Compound & Symmetry & Case & Theory & Result \\
\hline
double perovskite Sr$_{2}$DyRuO$_{6}$ & - & calculated at 300 K & ML-r²SCAN & isotopically pure lattice thermal conductivity 3.3 W/(m K) \\
Ta7GaO9 & Fm-3m & neutral Ta vacancy, Ta-rich & ML-r²SCAN & defect formation energy 1.22 eV \\
Rb3Ca3NpMnO9 & P-1 & - & ML-r²SCAN & electronic permittivity 3.71 \\
ordered In$_{0.25}$Ga$_{0.75}$S & P2$_{1}$/m & (10$\bar{2}$) facet, from the bulk band edges & ML-r²SCAN+rVV10 & ionization potential 5.73 eV \\